Values estimated by a neural network for known or invented materials (not calculations):

crystal & space group & theory & ideal PCE at 0.5 μm absorber thickness (direct transitions only) [%] \\
\hline
triclinic Mo$_5$Li$_4$O$_{12}$ & P$\bar{1}$ & ML-r²SCAN shifted to the HSE06 gap & 19.9 \\